# A fitted model's guesses for real and hypothetical materials (not calculations)

Formula, Space group, Functional, Second-order elastic constant C13 [GPa]
Ba₂Y₈In, C2/m, ML-DFT-r2SCAN, 15
Ca₄RhNi, C2/c, ML-DFT-r2SCAN, 23
Ba₅V₃O₁₃, P6₃/m, ML-r²SCAN+U, 45
Ba₇SeRh₃, R3m, ML-r²SCAN+rVV10, 11
La2MgO4, Cmce, ML-DFT-r2SCAN, 93
Mn₂H₅ClN₆CaS, P2₁/c, ML-r²SCAN+rVV10, 26
Nb₂RhN, R-3m, ML-DFT-r2SCAN, 167
Ti₃RhIn₂, Cmmm, ML-DFT-r2SCAN, 97
V3Cu8Ni8Ir5Rh12, Cmmm, ML-DFT-r2SCAN, 193
Cs6V2Cr2RuS13, Pnma, ML-r²SCAN+rVV10, 13
SrCa₂Cu, Cmcm, ML-DFT-r2SCAN, 16
Ca₄Sb₂S, Cmce, ML-r²SCAN+rVV10, 25
LaMnGe, Pnma, ML-DFT-r2SCAN, 40
La₃ScIn₂O₉, P-3m1, ML-DFT-r2SCAN, 112
Li₂LuMgSeBr₅, R3c, ML-r²SCAN+rVV10, 13
FeCo₄Al₃, P312, ML-DFT-r2SCAN, 93
YCdInSe₃, Cmcm, ML-r²SCAN+rVV10, 21
TlCoSe₂, P-4m2, ML-r²SCAN+rVV10, 25
Zr₂BN, Cmcm, ML-DFT-r2SCAN, 135
AuSr3Ca4, Pmn21, ML-DFT-r2SCAN, 12
Sr2YRh4Bi3, P-4m2, ML-DFT-r2SCAN, 74
Y₄MgSc₄ZnCr₃In₃, C2/m, ML-DFT-r2SCAN, 37
Zr₆Ge₁₂O, R-3m, ML-DFT-r2SCAN, 72
Ca₇Ga₃P₂, Cmmm, ML-DFT-r2SCAN, 26
La9TiAl15Ni4, P4mm, ML-DFT-r2SCAN, 48
Ho₃Zr₄Ti, Pmm2, ML-DFT-r2SCAN, 43
Ba₄ZnNi₂O₉, P321, ML-r²SCAN+U, 60
Hf6GaCu8, Cmmm, ML-DFT-r2SCAN, 117
V2OsC, P63/mmc, ML-DFT-r2SCAN, 187
Y₂Ni₄HfGe₃, P-4m2, ML-DFT-r2SCAN, 108
YIr₆Ge₃Al, P-6m2, ML-DFT-r2SCAN, 174
tantalum oxide trifluoride (TaOF₃), Cmcm, ML-r²SCAN+rVV10, 35